## Y2Hf3AuSn4 (P-4m2, no. 115)
ML-DFT (r2SCAN) results
colour CIELAB (L*): 74.8

## ordered NbGeAs0.875P0.125 (Pmmn, no. 59)
ML-DFT (r2SCAN) results
colour CIELAB (L*): 76.8

## Sr4Ir9Al13 (P-6m2)
ML-DFT (r2SCAN) results
colour CIELAB (L*): 79.6

## Pd2AuGa8 (C2/m, no. 12)
ML-DFT (r2SCAN) results
colour CIELAB (L*): 87.3

## ScTaRuNi (F-43m, no. 216)
ML-DFT (r2SCAN) results
colour CIELAB (L*): 73.5

## Y10CoSi2Se9 (Pnma, no. 62)
ML-DFT (r2SCAN) results
colour CIELAB (L*): 59.4

## SrRh2Al3 (P6/mmm)
ML-DFT (r2SCAN) results
colour CIELAB (L*): 78.2

## Ca3RuInP4 (R-3m, no. 166)
ML-DFT (r2SCAN) results
colour CIELAB (L*): 67.4

## V2Zn2Ga (P212121, no. 19)
ML-DFT (r2SCAN) results
colour CIELAB (L*): 77.4

## Ca2ZnIn3 (Cm, no. 8)
ML-DFT (r2SCAN) results
colour CIELAB (L*): 82.6

## Ru7GaN2 (Fm-3m, no. 225)
ML-DFT (r2SCAN) results
colour CIELAB (L*): 84.9

## TiW3In2 (P-1)
ML-DFT (r2SCAN) results
colour CIELAB (L*): 78.6

## Cd10Sn12Pb8Se5 (Cmm2)
ML-DFT (r2SCAN) results
colour CIELAB (L*): 79.9

## Ho3Zr2Si2 (Immm, no. 71)
ML-DFT (r2SCAN) results
colour CIELAB (L*): 76.3

## CaMg4Cu2 (C2/m, no. 12)
ML-DFT (r2SCAN) results
colour CIELAB (L*): 91.0

## Zn4CuY4 (I41/amd)
ML-DFT (r2SCAN) results
colour CIELAB (L*): 78.4